A machine-learned model estimated all of the following values to approximate the stated functional; they are not calculations or measurements. Some random noise has been added.

What does ML-estimated DFT (r2SCAN) give for the best-site segregation energy of interstitial Sc at the interface of Si (110) with an overlayer of Ni2Ge (remark: an idealized interface)? -2.2 eV.
Estimated segregation energy (final minus initial energy as the dopant leaves the semiconductor interior for the best interface site) for the Fe_i defect sitting between the WSi2 film and the Ge (100) surface (remark: an idealized interface) (ML-estimated DFT (r2SCAN)): about -3.57 eV.
The interface segregation energy obtained with ML-estimated DFT (r2SCAN) for one Zn atom in an interstitial position at the junction of In and SiGe (100) (remark: an idealized interface) is -2.2 eV.
For Ag at an interstitial site where NbB2 meets Ge (100) (remark: an idealized interface), the dopant segregation energy (best interface site relative to the semiconductor interior, negative if the interface is preferred) at the ML-estimated DFT (r2SCAN) level of theory is -1.8 eV.
The predicted interfacial dopant segregation energy for the N_i defect at the interface of Si (100) with an overlayer of ScIn3 (remark: an idealized interface), using ML-estimated DFT (r2SCAN), is about -3.3 eV.
